compound & symmetry & case & functional & migration barrier [eV] \\
\hline
FePd7 & P6/mmm & migration of the Pd interstitial, path: the easiest & ML-r2SCAN on a learned potential's paths & 0.38 \\
LiSn3 & Pnma & Sn vacancy hopping, path: the easiest & ML-r2SCAN on a learned potential's paths & 0.15 \\
CuMn2WO6 & P1 & O vacancy hopping, ion charge: -2, path: the easiest & ML-HSE06 on a learned potential's paths & 0.70 \\
Cu5Co4AlO10 & R-3m & Co vacancy hopping, ion charge: 2, path: the easiest & ML-HSE06 on a learned potential's paths & 1.88 \\
TaNi7As2 & I4/mmm & As vacancy hopping, path: the easiest & ML-HSE06 on a learned potential's paths & 1.80 \\
GaSiSe3 & P-31m & Se migration by the vacancy mechanism, charge: -2, path: the easiest & ML-HSE06 on a learned potential's paths & 1.34 \\
MgSb2 & P2_1/c & Mg vacancy hopping, ion charge: 2, path: the easiest & ML-r2SCAN on a learned potential's paths & 0.76 \\
Mg4Ga3 & P-3 & migration of the Mg interstitial, path: the easiest & ML-r2SCAN on a learned potential's paths & 0.17 \\
RhAl (rhodium aluminide) & Pm-3m & migration of the Al interstitial, path: the easiest & ML-r2SCAN on a learned potential's paths & 0.93 \\
AuGe2 & Pnnm & migration of the Ge interstitial, path: the easiest & ML-r2SCAN on a learned potential's paths & 0.22 \\
Ca3Mg2Pt3 & P6_3/mcm & migration of the Pt interstitial, path: the easiest & ML-r2SCAN on a learned potential's paths & 0.71 \\
Ba5Nb4O15 & P-3c1 & Ba vacancy hopping, ion charge: 2, path: the easiest & ML-HSE06 on a learned potential's paths & 0.84 \\
Tl2Si2Se5 & Cmcm & Si migration by the vacancy mechanism, charge: 1, path: the easiest & ML-HSE06 on a learned potential's paths & 0.84 \\
ScS2 & Pa-3 & S vacancy hopping, path: the easiest & ML-r2SCAN on a learned potential's paths & 0.84 \\
AlNb7N8 & Fm-3m & N vacancy hopping, path: the easiest & ML-r2SCAN on a learned potential's paths & 2.10 \\
Ni3Y & Pm-3n & Ni vacancy hopping, path: the easiest & ML-r2SCAN on a learned potential's paths & 0.86 \\